These calculated values have been blurred a little, so none is exact.

For interfacial As-site Se in the In$_{0.5}$Al$_{0.5}$As/In$_{0.5}$Ga$_{0.5}$As(001) heterostructure (impurity sheet density 1.44×10¹⁴ cm⁻²), approximate DFT-HSE06 gives the dopant energy at the interface relative to that in bulk In$_{0.5}$Ga$_{0.5}$As as 0.07 eV.
Evaluating the dopant energy at the interface relative to that in bulk GaAs for interstitial F at the In$_{0.5}$Ga$_{0.5}$P/GaAs(001) interface (impurity sheet density 0.78×10¹⁴ cm⁻²) with approximate DFT-r2SCAN gives about -0.3 eV.
We consider Tl substituting for Ge or Si at the Si/Si$_{0.75}$Ge$_{0.25}$(001) interface (impurity sheet density 1.66×10¹⁴ cm⁻²) (remark: the alloy is an ordered stand-in), for which the approximate DFT-r2SCAN energy of segregation from the silicon interior to the interface is -0.08 eV.
Evaluating the dopant energy at the interface relative to that in bulk AlN for substitutional Fe on the Al or Ga site at the AlN/GaN(0001) heterointerface (impurity sheet density 2.85×10¹⁴ cm⁻²) with approximate DFT-HSE06 gives about -0.07 eV.
Going by approximate DFT-HSE06, the dopant energy at the interface relative to that in bulk GaN for substitutional Fe on the Ga or In site at the In$_{0.25}$Ga$_{0.75}$N/GaN(0001) heterointerface (impurity sheet density 2.85×10¹⁴ cm⁻²) (remark: a nearly equal site gives another shift) should be -0.10 eV.
The predicted dopant energy at the interface relative to that in bulk GaAs for interstitial F at the In$_{0.25}$Ga$_{0.75}$As/GaAs(001) interface (impurity sheet density 0.78×10¹⁴ cm⁻²), using approximate DFT-r2SCAN, is -0.3 eV.
We report the approximate DFT-r2SCAN energy of segregation from the germanium interior to the interface for Pb substituting for Ge or Si at the interface of Ge grown on Si$_{0.25}$Ge$_{0.75}$(001) (impurity sheet density 0.79×10¹⁴ cm⁻²) (remark: the alloy is an ordered stand-in) as 0.0 eV.
Going by approximate DFT-r2SCAN, the dopant energy at the interface relative to that in bulk Si$_{0.75}$Ge$_{0.25}$ for Se incorporated on Ge or Si sites at the boundary between the Si$_{0.75}$Ge$_{0.25}$ layer and the underlying Si(110) (impurity sheet density 0.6×10¹⁴ cm⁻²) (remark: the alloy is an ordered stand-in) should be about -0.01 eV.
For interfacial As-site Te in the Al$_{0.5}$Ga$_{0.5}$As/GaAs(001) heterostructure (impurity sheet density 1.56×10¹⁴ cm⁻²), we find the approximate DFT-r2SCAN dopant energy at the interface relative to that in bulk Al$_{0.5}$Ga$_{0.5}$As to be -0.02 eV.
The dopant energy at the interface relative to that in bulk Al$_{0.25}$Ga$_{0.75}$As for interfacial As-site N in the Al$_{0.25}$Ga$_{0.75}$As/GaAs(001) heterostructure (impurity sheet density 0.78×10¹⁴ cm⁻²), according to approximate DFT-r2SCAN, is 0.03 eV.
Approximate DFT-r2SCAN predicts the dopant energy at the interface relative to that in bulk AlAs for Cu as an interstitial at the interface of AlAs on GaAs(001) (0.78×10¹⁴ per cm²) to be -0.02 eV.
